Surrogate-model predictions

surrogate HSE run on zinc-blende InP in F-43m, Mg on In's site next to Si on P's site (remark: shallow levels aren't counted) finished: (2+/0) level's depth below the conduction band minimum = 1.29 eV
ML-HSE run on diamond (C), interstitial chlorine atom paired with an interstitial hydrogen atom (Cl(i)–H(i)) finished: complex binding energy (> 0 is attractive) for p-type limit, E_F = E_v = 0.06 eV
surrogate HSE run on 3C-GaP, beryllium at the gallium position paired with cadmium at the gallium position (Be(Ga)–Cd(Ga)) finished: complex binding energy (> 0 is attractive) for neutral defects = -0.29 eV
ML-HSE run on wurtzite AlN in #186, boron at the aluminum position paired with tellurium at the nitrogen position (B(Al)–Te(N)) finished: complex binding energy (> 0 is attractive) for p-type limit, E_F = E_v = 1.53 eV
ML-HSE run on zincblende AlAs in #216, molybdenum at the aluminum position paired with an interstitial hydrogen atom (Mo(Al)–H(i)) finished: complex binding energy (> 0 is attractive) for Mo(Al)⁰ + H(i)⁺ → (Mo(Al)–H(i))⁺ = 0.9 eV
surrogate HSE run on m-O2Zr, yttrium at the zirconium position paired with a missing zirconium atom (Y(Zr)–V(Zr)) (remark: shallow levels aren't counted) finished: (−/3−) level relative to the valence band maximum = 2.14 eV
ML-predicted HSE run on rutile O2Sn in #136, magnesium at the tin position paired with an interstitial beryllium atom (Mg(Sn)–Be(i)) (remark: shallow levels aren't counted) finished: (+/0) level's depth below the conduction band minimum = 2.49 eV
estimated r²SCAN run on HfZrO4 in Pc, Fe migration by the interstitial mechanism, ordered ferroelectric, charge +1 finished: migration barrier = 1.97 eV
surrogate HSE run on β-Ga2O3 in C2/m, Ba on Ga's site next to K on Ga's site (remark: shallow levels aren't counted) finished: (−/2−) level relative to the valence band maximum = 2.03 eV
ML-r²SCAN run on rocksalt CTi, diffusion of carbon-site gallium via carbon vacancies finished: migration barrier = 4.63 eV
ML-r²SCAN run on zincblende GaSb, diffusion of gallium-site zirconium via gallium vacancies, -2 charge state finished: migration barrier = 1.9 eV
ML-HSE run on baddeleyite-type HfO2, aluminum at the hafnium position paired with a native oxygen interstitial (Al(Hf)–O(i)) (remark: shallow levels aren't counted) finished: (2+/+) level relative to the valence band maximum = 0.38 eV
ML-r²SCAN run on hcp Co, diffusion of cobalt-site bismuth via cobalt vacancies finished: migration barrier = 1.07 eV
estimated HSE run on bixbyite O3Sc2, interstitial boron (B(i)) diffusion, -1 charge state finished: migration barrier = 1.83 eV
ML-HSE run on zinc-blende SiGe in F-43m, Lu on Si's site next to interstitial N, an ordered alloy finished: complex binding energy (> 0 is attractive) for neutral defects = 0.9 eV
surrogate HSE run on GaN in P63mc, H migration by the interstitial mechanism, wurtzite, charge -1 finished: migration barrier = 1.72 eV